{"compound": "La9Gd2Al9Fe3Pt10", "space_group": "P3m1", "method": "ML-r2SCAN", "N(E_F) [per eV per atom]": 0.619}
{"compound": "BaRh4Si6", "space_group": "I-42m", "method": "ML-r2SCAN", "N(E_F) [per eV per atom]": 0.200}